These notes report only estimates from a machine-learned model of what the named methods would give, not calculations or measurements. Some random noise has been added.

Our estimated HSE06 estimate of the pair dissociation energy (energy needed to split the neutral pair into isolated neutral defects) for one B atom in an interstitial position and the O interstitial on neighbouring sites in zinc-blende ZnSe is about 4.7 eV.
The interfacial segregation energy (energy at the preferred interface site, taking the semiconductor interior as zero) obtained with estimated r2SCAN for substitutional Sn located at the Si(001)/amorphous Y0.6B0.4O1.5 boundary (remark: an idealized interface; a learned potential made the glass) is -0.3 eV.
In the estimated r2SCAN+rVV10 description of the Sn(100)-on-SnO(001) (litharge structure) interface carrying Cl at 3/4 monolayer coverage (remark: this method failed a lab check: a work of adhesion's change between two substrates), the interfacial work of separation (both surfaces relaxed, impurity retained by the one that binds it more strongly) is about 0.46 J/m².
Entry for monolayer MoTe2 in which the V_Te defect has captured a single Cu adatom: estimated HSE06 pair binding energy (neutral charge states, negative if unbound) = 1.79 eV.
In this work, the pair dissociation energy (energy needed to split the neutral pair into isolated neutral defects) for interstitial Hf as a nearest neighbour of a substitutional Pt atom in Ge (Fd-3m) at the estimated HSE06 level is 2.0 eV.
Question: For one Cl atom in an interstitial position in the first coordination shell of an extra Sc atom between lattice sites in cuprite Cu2O, what is the pairing energy (isolated neutral defects minus neutral pair, positive if bound) in estimated HSE06? Answer: about 2.3 eV.
Result for an interstitial Ru atom adjacent to F occupying one N site in cubic BN, estimated HSE06 level, pair stabilization energy (energy saved by combining two neutral defects into a neutral complex): about 2.30 eV.
For a single La atom replacing Zn directly beside the Zn monovacancy in zinc-blende ZnTe (remark: all defects neutral), the estimated HSE06 defect-pair binding energy is 2.1 eV.
Next is the defect formed when the V_Se defect captures an extra Ag atom between lattice sites in bulk 2H-WSe2, where estimated HSE06 puts the neutral-state binding energy at 2.3 eV.
Method: estimated r2SCAN; property: segregation energy (best interface site versus semiconductor bulk, negative values favour pile-up); structure: an interface between Tl and Ge(110) containing an interstitial Al atom (remark: an idealized interface); value: -2.4 eV.
Entry for the amorphous HfTiO4/Si(001) heterointerface hosting substitutional As (remark: an idealized interface; a learned potential made the glass): estimated r2SCAN interface segregation energy (referenced to the dopant inside the semiconductor, negative if the best interface site attracts it) = -1.0 eV.
